Task: estimate the ML-r²SCAN+rVV10, without spin-orbit coupling, over all directions result for SrMgSbCl in R-3m.
Answer: electron effective mass 0.40 mₑ

Q: What does ML-r²SCAN+rVV10 give for TiP2O6F2 in P-3m1?
A: The electron effective mass is 1.62 mₑ.

Q: What does ML-r²SCAN+rVV10 give for RbDy2Li3Te5 in Cmcm?
A: The electron effective mass is 0.56 mₑ.

Q: What does ML-r²SCAN+rVV10 give for Rb4CeTl8Br5Cl11 in I4mm?
A: The electron effective mass is 38 mₑ.

Q: What does ML-DFT (r2SCAN) give for Hf7TiO16 in P-42m?
A: The electron effective mass is 7.7 mₑ.

Task: estimate the ML-DFT (r2SCAN) result for Ba3La8AuF32 in Cm.
Answer: electron effective mass 19.8 mₑ

Q: What does ML-DFT (r2SCAN) give for K12Y2HfBe16O27 in P3?
A: The electron effective mass is 0.62 mₑ.

Q: What does ML-r²SCAN+U give for Co2OF3 in Cmcm?
A: The electron effective mass is 7.9 mₑ.